Estimated by a model fitted to DFT

* lithium chloride (100)/strontium hafnate (010) junction: surrogate r2SCAN+rVV10 work of separation per unit area 0.74 J m-2
* nickel monoboride (010)/TbHg(110) junction: surrogate r2SCAN+rVV10 work of separation per unit area 2.81 J m-2
* palladium monosilicide (101)/hexagonal cobalt(0001) junction: surrogate r2SCAN+rVV10 work of separation per unit area 3.47 J m-2
* Ir<sub>2</sub>Si(100)/zirconium tritelluride (001) junction: surrogate r2SCAN+rVV10 work of separation per unit area 1.92 J m-2
* niobium diboride (10-11)/tin(100) junction: surrogate r2SCAN+rVV10 work of separation per unit area 1.6 J m-2
* Fm-3m Co(100) on P63/mmc Hf(10-10): surrogate r2SCAN+rVV10 work of separation per unit area 4.64 J m-2
* P63/mmc Be(10-11) on Pbcm PbO(100): surrogate r2SCAN+rVV10 (remark: this method failed a lab check: work of separation) work of separation per unit area 0.44 J m-2
* P-3m1 PtTe2(0001) on I4/m Ti5Se4(100): surrogate r2SCAN+rVV10 work of separation per unit area 0.44 J m-2
* tin(101)/gold(100) junction: surrogate r2SCAN+rVV10 work of separation per unit area 1.91 J m-2
* hafnium(10-10)/titanium monoboride (101) junction: surrogate r2SCAN+rVV10 work of separation per unit area 5.07 J m-2
* nickel titanate (0001)/lithium phosphide (10-10) junction: surrogate r2SCAN+rVV10 work of separation per unit area 1.69 J m-2
* YZn(110)/RbNdS<sub>2</sub>(0001) junction: surrogate r2SCAN+rVV10 (remark: this method failed a lab check: work of separation) work of separation per unit area 0.26 J m-2
* beryllium(10-11)/technetium(0001) junction: surrogate r2SCAN+rVV10 work of separation per unit area 4.53 J m-2
* MgO<sub>2</sub>H<sub>2</sub>(0001)/platinum tetrafluoride (100) junction: surrogate r2SCAN+rVV10 work of separation per unit area 1.04 J m-2
* praseodymium dihydride (110)/lead telluride (110) junction: surrogate r2SCAN+rVV10 (remark: this method failed a lab check: work of separation) work of separation per unit area 0.97 J m-2
* rhodium(100)/BaCu<sub>2</sub>Se<sub>2</sub>(001) junction: surrogate r2SCAN+rVV10 (remark: this method failed a lab check: work of separation) work of separation per unit area 2.96 J m-2